Surrogate-model predictions

1. m-ZrO$_{2}$, V$_{\mathrm{Zr}}$-Lu$_{\mathrm{Zr}}$ pair: ML-HSE06 (remark: shallow levels aren't counted) (-/3-) CTL above the VBM 2.16 eV
2. monoclinic HfO$_{2}$ in P2$_{1}$/c, no. 14, Ni$_{\mathrm{Hf}}$-Al$_{\mathrm{Hf}}$ pair: ML-HSE06 (remark: shallow levels aren't counted) (3-/4-) CTL above the VBM 5.3 eV